Machine-learning estimates, not calculations

P4/mcc NbTe4(111) on Pnma BaCu2Se2(001) | ML-estimated r2SCAN+rVV10 (remark: this method failed a lab check: work of separation) | work of separation W_sep 0.72 J/m²
Im-3m Nb(110) on Pm-3m HoRh(110) | ML-estimated r2SCAN+rVV10 | work of separation W_sep 3.7 J/m²
film of K(111) on Ga(100) | ML-estimated r2SCAN+rVV10 | work of separation W_sep 1.21 J/m²
film of Ta(111) on WTe2(001) | ML-estimated r2SCAN+rVV10 | work of separation W_sep 1.68 J/m²
film of Nb4AlC3(0001) on NaCl(100) | ML-estimated r2SCAN+rVV10 (remark: this method failed a lab check: work of separation) | work of separation W_sep 0.37 J/m²
film of LiBr(100) on Zn2V2O7(110) | ML-estimated r2SCAN+rVV10 | work of separation W_sep 0.54 J/m²
film of Co2Al9(101) on Ag2F(01-11) | ML-estimated r2SCAN+rVV10 | work of separation W_sep 2.25 J/m²
film of Tc(0001) on Ni2Si(100) | ML-estimated r2SCAN+rVV10 | work of separation W_sep 4.35 J/m²